# Surrogate-model predictions for real and hypothetical materials (not calculations)

Compound & Theory & Remark & Predicted Tauc band gap [eV] \\
\hline
amorphous Sb53Ge19Se24Te4 & ML-r2SCAN with HSE06's shift & a learned potential made the glass; this method failed a lab check & 0.30 \\
amorphous Ta–Hf–Zr–O (19.3 at.% Ta, 5.7 at.% Hf, 5.1 at.% Zr and 69.9 at.% O) & ML-r2SCAN with HSE06's shift & a learned potential made the glass; this method failed a lab check & 4.75 \\
amorphous Zr–Si–Sr–O (22.1 at.% Zr, 9 at.% Si, 3.4 at.% Sr and 65.5 at.% O) & ML-r2SCAN with HSE06's shift & a learned potential made the glass; this method failed a lab check & 5.37 \\
amorphous HfAsSe (atomic ratio Hf:As:Se = 49:10:41) & ML-r2SCAN with HSE06's shift & a learned potential made the glass; this method failed a lab check & 2.47 \\
amorphous Sn61S39 oxide & ML-r2SCAN with HSE06's shift & a learned potential made the glass; this method failed a lab check & 3.44 \\
amorphous Hf–Al–Zr–O (21.4 at.% Hf, 6.9 at.% Al, 6.2 at.% Zr and 65.5 at.% O) & ML-r2SCAN with HSE06's shift & a learned potential made the glass; this method failed a lab check & 5.40 \\
amorphous SbSeS (atomic ratio Sb:Se:S = 7:83:10) & ML-r2SCAN with HSE06's shift & a learned potential made the glass; this method failed a lab check & 1.39 \\
amorphous GeSeS (atomic ratio Ge:Se:S = 39:47:14) & ML-r2SCAN with HSE06's shift & a learned potential made the glass; this method failed a lab check & 1.43 \\
amorphous La50Hf39Ta11 oxide & ML-r2SCAN with HSE06's shift & a learned potential made the glass; this method failed a lab check & 5.23 \\
amorphous GeSbTeS (atomic ratio Ge:Sb:Te:S = 30:21:38:11) & ML-r2SCAN with HSE06's shift & a learned potential made the glass; this method failed a lab check & 0.50 \\
amorphous Sn–In–W–O (25.9 at.% Sn, 4.7 at.% In, 2.7 at.% W and 66.8 at.% O) & ML-r2SCAN with HSE06's shift & a learned potential made the glass; this method failed a lab check & 2.69 \\
amorphous B–Ta–O (27.3 at.% B, 9.1 at.% Ta and 63.6 at.% O) & ML-r2SCAN with HSE06's shift & a learned potential made the glass; this method failed a lab check & 5.24 \\